Neural-network predictions for possibly hypothetical materials.

We ran ML-r2SCAN+rVV10 on a neutral B vacancy in Cs4B9Se9 (P-1, triclinic) (B-rich conditions) and found that its formation energy is 1.85 eV.